# Properties predicted by machine learning for real and hypothetical materials (not first-principles results)

ML-r²SCAN+U gives Sr2TcSnO6 (I4/mmm) a bandgap pressure coefficient αP of -2 meV/GPa.

ML-r²SCAN+U predicts that Ba2Cu(BO3)2 (C2/m) has a bandgap pressure coefficient αP of 11 meV/GPa.

ML-DFT-r2SCAN gives Na4Tl2Si4Se7O4 (Pc) a bandgap pressure coefficient αP of -4 meV/GPa.

ML-DFT-r2SCAN predicts that La2CuMnAsO2Te (P4/nmm) has a bandgap pressure coefficient αP of 0 meV/GPa.

ML-r²SCAN+rVV10 gives BaK2GeTe3S (P1) a bandgap pressure coefficient αP of -83 meV/GPa.

ML-DFT-r2SCAN predicts that LiGaSi2 (Imm2) has a bandgap pressure coefficient αP of -17 meV/GPa.

ML-r²SCAN+U predicts that Mg14PdCuO16 (Pmmm) has a bandgap pressure coefficient αP of -4 meV/GPa.

ML-r²SCAN+rVV10 predicts that Rb2BeCl4 (Pnma) has a bandgap pressure coefficient αP of 174 meV/GPa.